# Machine-learning estimates

We ran ML-r2SCAN+U on Li₂Ni₄O₅ (P6₃mc) and found that its elastic shear modulus is 90 GPa.